# Approximate values from a learned model for real and hypothetical materials

Q: What does ML-r2SCAN give for orthorhombic Ca₄AlTaO₈ (space group Cmmm, No. 65) (at 300 K)?
A: The isotopically pure lattice thermal conductivity is 4 W/(m K).

Task: estimate the ML-r2SCAN result for monoclinic C₈H₆MoO₃ (space group P2₁/m, No. 11) (at 300 K).
Answer: isotopically pure lattice thermal conductivity 1.8 W/(m K)

Q: What does ML-r2SCAN give for monoclinic NaLi₃Sn₂Se₆ (space group Cc, No. 9) (temperature: 300)?
A: The mean lattice thermal conductivity with one isotope of each element at 300 K by the Boltzmann equation in r2SCAN is 1.0 W/(m K).

Q: What does ML-r2SCAN+U give for triclinic Ba₂Co₂PC₃O₁₃ (space group P-1, No. 2) (at 300 K)?
A: The isotopically pure lattice thermal conductivity is 1.8 W/(m K).

Task: estimate the ML-r2SCAN result for tetragonal Ag₂MgGeSe₄ (space group I-4, No. 82).
Answer: mean lattice thermal conductivity with one isotope of each element at 300 K by the Boltzmann equation in r2SCAN 0.5 W/(m K)

Q: What does ML-r2SCAN+rVV10 give for monoclinic Ba₁₄Ca₁₁In₁₄TeAs₃₀ (space group C2/m, No. 12) (at 300 K)?
A: The isotopically pure lattice thermal conductivity is 1.0 W/(m K).

Q: What does ML-r2SCAN give for triclinic TiAsO₄ (space group P-1, No. 2)?
A: The mean lattice thermal conductivity with one isotope of each element at 300 K by the Boltzmann equation in r2SCAN is 3 W/(m K).

Q: What does ML-r2SCAN+rVV10 give for tetragonal MgIn₂GeN₄ (space group I-42m, No. 121)?
A: The mean lattice thermal conductivity with one isotope of each element at 300 K by the Boltzmann equation in r2SCAN is 57 W/(m K).

Task: estimate the ML-r2SCAN result for trigonal InAlTeO₆ (space group P-31c, No. 163) (temperature: 300).
Answer: mean lattice thermal conductivity with one isotope of each element at 300 K by the Boltzmann equation in r2SCAN 16 W/(m K)

Task: estimate the ML-r2SCAN+rVV10 result for tetragonal SnGeSe₄ (space group P-42c, No. 112) (at 300 K).
Answer: isotopically pure lattice thermal conductivity 1.9 W/(m K)

Task: estimate the ML-r2SCAN result for monoclinic dicalcium uranate (Ca₂UO₅) (space group C2/c, No. 15).
Answer: mean lattice thermal conductivity with one isotope of each element at 300 K by the Boltzmann equation in r2SCAN 3 W/(m K)

Task: estimate the ML-r2SCAN result for monoclinic BeIn₂SiS₄ (space group P2/c, No. 13) (temperature: 300).
Answer: mean lattice thermal conductivity with one isotope of each element at 300 K by the Boltzmann equation in r2SCAN 0.6 W/(m K)

Task: estimate the ML-r2SCAN+rVV10 result for trigonal Ba₃TeO₂ (space group P-3m1, No. 164) (at 300 K).
Answer: isotopically pure lattice thermal conductivity 1.7 W/(m K)

Q: What does ML-r2SCAN give for tetragonal AgIn₅Se₈ (space group P-42m, No. 111)?
A: The mean lattice thermal conductivity with one isotope of each element at 300 K by the Boltzmann equation in r2SCAN is 1.9 W/(m K).

Task: estimate the ML-r2SCAN+rVV10 result for triclinic Cs₃InGa₄Se₈ (space group P-1, No. 2) (temperature: 300).
Answer: mean lattice thermal conductivity with one isotope of each element at 300 K by the Boltzmann equation in r2SCAN 0.4 W/(m K)

Q: What does ML-r2SCAN give for Ba2LaAg5O6 (space group C2/m) (at 300 K)?
A: The isotopically pure lattice thermal conductivity is 1.2 W/(m K).

Task: estimate the ML-r2SCAN result for trigonal Al₆MoO₁₂ (space group P-31c, No. 163) (temperature: 300).
Answer: mean lattice thermal conductivity with one isotope of each element at 300 K by the Boltzmann equation in r2SCAN 8 W/(m K)

Q: What does ML-r2SCAN give for tetragonal CsPt₂Se₂S₂ (space group P4₂/m, No. 84) (at 300 K)?
A: The isotopically pure lattice thermal conductivity is 2.6 W/(m K).

Task: estimate the ML-r2SCAN result for rhombohedral K₆LaSb₃ (space group R-3m, No. 166).
Answer: mean lattice thermal conductivity with one isotope of each element at 300 K by the Boltzmann equation in r2SCAN 0.5 W/(m K)

Q: What does ML-r2SCAN give for BScO4 (space group P2/c)?
A: The mean lattice thermal conductivity with one isotope of each element at 300 K by the Boltzmann equation in r2SCAN is 9 W/(m K).

Q: What does ML-r2SCAN give for triclinic Li₂InIO₆ (space group P1, No. 1) (at 300 K)?
A: The isotopically pure lattice thermal conductivity is 4 W/(m K).

Q: What does ML-r2SCAN+rVV10 give for Al2Te2S (space group Cmc21) (at 300 K)?
A: The isotopically pure lattice thermal conductivity is 6 W/(m K).

Q: What does ML-r2SCAN+rVV10 give for monoclinic CsNa₂NpCr₂Se₆ (space group C2/m, No. 12)?
A: The mean lattice thermal conductivity with one isotope of each element at 300 K by the Boltzmann equation in r2SCAN is 1.9 W/(m K).

Task: estimate the ML-r2SCAN result for monoclinic bismuth orthoborate (BiBO₃) (space group P2₁/c, No. 14) (at 300 K).
Answer: isotopically pure lattice thermal conductivity 1.9 W/(m K)